Machine-learning estimates, not calculations

- α-Al2O3 in R-3c, Ca substituting for Al immediately neighbouring the O_i defect: ML-predicted HSE06 (remark: shallow levels aren't counted) +2/+1 level relative to the VBM 0.36 eV